CoFeS₂ (No. 39), (131)-oriented surface / ML-r²SCAN+rVV10 / surface energy 0.67 J/m2